Estimates from a network trained on simulations for materials that may not exist (not calculations)

monoclinic La$_4$RuGa in C2/c | ML-PBEsol + spin-orbit coupling | phonon-limited resistivity at 300 K: 222 μΩ cm
amorphous Ga18S38Se44 | ML-r2SCAN+rVV10 (remark: a learned potential made the glass) | density: 3.61 g/cm³
cubic LaRh$_3$Pd$_2$ in Pa$\bar{3}$ | ML-r2SCAN | energy of formation: -0.38 eV/atom
tetragonal ZrNiTa$_2$ in P4/mmm | ML-r2SCAN | plasma frequency: 4.98 eV
Pb(111) on SrHfO3(001) (orthorhombic perovskite structure) | ML-r2SCAN+rVV10 (remark: this method failed a lab check) | work of separation: 0.59 J/m²
monoclinic ScVWO$_7$ in P2$_1$/c | ML-r2SCAN | static permittivity: 12.8
LiNbO3 in R3c, Te on O's site | ML-HSE06 (remark: further charges may be stable) | transition level above valence band (+1/0): 3.11 eV
monoclinic C$_{12}$H$_{12}$Cl$_2$O$_4$S$_2$ in C2/c | ML-r2SCAN+rVV10 | hole mass: 5.9 m_e